Surrogate-model predictions

crystal  functional  remark  work of separation [J/m²]
P-3m1 PdTe2(0001) on I4/mmm WSi2(110)  ML-r²SCAN+rVV10  -  1.46
rhombohedral Ni₃Se₂(011̄2) grown on rhombohedral RbLuSe₂(0001)  ML-r²SCAN+rVV10  this method failed a lab check: work of separation  0.42
P-3m1 CaZn2As2(10-11) on P4/nmm LaOF(001)  ML-r²SCAN+rVV10  -  1.04
orthorhombic WTe₂(001) grown on cubic TiPtGe(110)  ML-r²SCAN+rVV10  this method failed a lab check: work of separation  0.92